{"formula": "Im-3m W(110)/Pnnm OsP2(101) stack, lattice match 2", "xc": "ML-r2SCAN+rVV10 with HSE06 band edges", "remark": "this method failed a lab check", "E_c − E_F at the interface [eV]": 0.6}
{"formula": "PdCu6Tl", "sg": "I4/mmm", "case": "(111) surface", "xc": "ML-r2SCAN", "work function Φ [eV]": 4.4}
{"formula": "single-layer SnO contacted by Re(0001)", "xc": "ML-r2SCAN+rVV10 with HSE06 band edges", "remark": "this method failed a lab check", "E_c − E_F at the interface [eV]": 1.6}
{"formula": "La7Cu3Pd6Ru", "sg": "P-1", "xc": "ML-r2SCAN", "E_f [eV atom⁻¹]": -0.6}
{"formula": "GaP/AlAs on GaAs(001)", "xc": "ML-HSE06 + spin-orbit coupling", "remark": "this method failed a lab check", "valence band offset ΔE_v (positive if lower in AlAs) [eV]": 0.3}
{"formula": "KTaTeO6", "sg": "P-31c", "xc": "ML-r2SCAN", "electron effective mass m* [mₑ]": 0.8}
{"formula": "La2NbO4", "sg": "I4/mmm", "xc": "ML-r2SCAN", "estimated bandgap energy [eV]": 0.0}
{"formula": "Fm-3m SrTe(100) with a R-3m RbHoS2(0001) overlayer", "xc": "ML-r2SCAN+rVV10", "remark": "this method failed a lab check", "ideal work of separation (W_sep) [J/m^2]": 0.1}
{"formula": "Sr3GaN3", "sg": "P63/m", "case": "copper at the strontium position", "xc": "ML-HSE06", "remark": "further charges may be stable", "(+1/0) defect level above the top of the valence band [eV]": 0.5}
{"formula": "FeMoTeO6", "sg": "P21212", "xc": "ML-r2SCAN+U+rVV10", "m_h [mₑ]": 8}
{"formula": "KCaVOsF13", "sg": "C2/c", "xc": "ML-r2SCAN and HSE06", "ε_∞": 2.3}
{"formula": "AgGaGeSe4", "sg": "I-4", "case": "phosphorus at the selenium position", "xc": "ML-DD-RSH-CAM", "remark": "further charges may be stable", "(0/-1) defect level above the top of the valence band [eV]": 1.2}
{"formula": "In0.75Ga0.25As0.5P0.5/InAs0.5625P0.4375 heterostructure (substrate: InP(001))", "xc": "ML-HSE06 + spin-orbit coupling", "remark": "this method failed a lab check", "conduction band offset ΔE_c (positive if lower in In0.75Ga0.25As0.5P0.5) [eV]": -0.1}
{"formula": "GeS2", "sg": "I4122", "case": "temperature: 300", "xc": "ML-r2SCAN", "direction-averaged phonon thermal conductivity of the isotopically pure crystal at 300 K from the Boltzmann transport equation with r2SCAN [W/m-K]": 1.9}
{"formula": "Sr8Al10O5(BO3)12", "sg": "P-1", "case": "oxygen interstitial", "xc": "ML-r2SCAN with HSE06 band edges", "remark": "further charges may be stable", "(0/-1) defect level above the top of the valence band [eV]": 2.6}
{"formula": "Ge2OBr2", "sg": "I41/amd", "case": "(001)-oriented surface", "xc": "ML-r2SCAN", "γ_surf [J/m^2]": 0.1}
{"formula": "Sr3AsP", "sg": "P21/c", "case": "neutral strontium vacancy, Sr-rich", "xc": "ML-r2SCAN+rVV10", "formation energy [eV]": 3.9}
{"formula": "arsenic telluride", "sg": "C2/m", "case": "hydrogen at an interstitial site", "xc": "an ML model of the study of a defect (r2SCAN+rVV10, against HSE06's band edges)", "remark": "further charges may be stable", "formation energy of the defect with the Fermi level at mid-gap, under growth conditions that favour it [eV]": 1.4}
{"formula": "Li2Fe2PdRh3", "sg": "Fm-3m", "case": "(100)-oriented surface", "xc": "ML-r2SCAN", "work function Φ [eV]": 3.8}
{"formula": "Fm-3m Co2FeGa(111)/R-3m BaTiF6(11-20) stack", "xc": "ML-r2SCAN+rVV10 with HSE06 band edges", "remark": "this method failed a lab check", "E_c − E_F at the interface [eV]": 0.5}
{"formula": "P21/c La2SiO5(010) with a P42/m La2Pd2O5(100) overlayer", "xc": "ML-r2SCAN+rVV10", "remark": "this method failed a lab check", "ideal work of separation (W_sep) [J/m^2]": 1.3}
{"formula": "ordered Mg0.5Zn0.5S", "sg": "Pna21", "xc": "ML-r2SCAN", "ε_∞": 4.5}
{"formula": "Hf5Mg3Sc7Ga", "sg": "Cm", "xc": "ML-r2SCAN", "bulk resistivity at room temperature [μΩ-cm]": 119}
{"formula": "Cs4Rb2Ca3Eu3Sb6", "sg": "P21", "xc": "ML-r2SCAN+rVV10", "electron effective mass m* [mₑ]": 0.6}